Surrogate-model predictions.

| formula | space group | functional | modulus of rigidity (G) [GPa] |
|---|---|---|---|
| Cr2Fe2Cu2O | P21, #4 | ML-r²SCAN | 64 |
| BaSr2La2YTe6 | P-3m1 | ML-r²SCAN+rVV10 | 24.9 |
| Sc3Al12Zn7Ru6 | Pmmm, #47 | ML-r²SCAN | 76 |
| Y2Ni3Si | R-3m, #166 | ML-PBEsol | 54 |
| RbMoN2 | Fd-3m | ML-r²SCAN | 31.8 |
| C11H11N3S2 | P-1 | ML-r²SCAN | 4.66 |
| CsUOSe2 | P21/m, #11 | ML-r²SCAN+rVV10 | 12.1 |
| Mg3TeSe2 | Cmcm, #63 | ML-r²SCAN+rVV10 | 31.1 |
| BiMn4Ir | F-43m, #216 | ML-r²SCAN | 42.9 |
| RhHfSn | P4/nmm, #129 | ML-r²SCAN | 40.9 |
| AgNb3O8 | P21/c, #14 | ML-r²SCAN | 45.8 |
| Cr3Co2Ga2 | R3m, #160 | ML-r²SCAN | 81 |
| Y2Zn3Ga5 | Ibam, #72 | ML-r²SCAN | 41.3 |
| PO(SO4) | P4, #75 | ML-r²SCAN+U | 32.2 |
| CaIn2CoAg | C2/m, #12 | ML-r²SCAN | 25.3 |
| Fe3Mo2O9 | P21, #4 | ML-r²SCAN+U | 49.0 |
| La5Mg6Cd4P10 | R-3 | ML-r²SCAN | 39.8 |
| LuGaHfO5 | Pnma, #62 | ML-r²SCAN | 75 |
| BaRu2O8 | C2/m, #12 | ML-r²SCAN | 10.6 |
| Zr6NiBa2 | P-62m | ML-r²SCAN | 22.7 |
| YNi4Ir | F-43m | ML-r²SCAN | 80 |
| YFe4 | Pnma | ML-r²SCAN | 51 |
| LaN4Au7Cd | Imm2 | ML-r²SCAN | 21.2 |
| BrLuO3 | R-3c | ML-r²SCAN | 44.6 |
| Rb4Ba8MnCu2Cl12 | P1, #1 | ML-r²SCAN+rVV10 | 9.9 |
| Ce3ReN6 | Cmc21 | ML-r²SCAN | 54 |
| In4SbS3 | I4/mmm, #139 | ML-r²SCAN | 28.3 |
| CaHfV2WO11 | Cc | ML-r²SCAN | 35.0 |
| YbPd2Ge2 | I4/mmm | ML-r²SCAN | 31.7 |
| Ba2AgP | R-3m, #166 | ML-r²SCAN | 11.6 |
| Y2Hf2Ni4Sb5 | Cm, #8 | ML-r²SCAN | 57 |
| AcAlCd2Ni | Cmmm, #65 | ML-r²SCAN | 30.3 |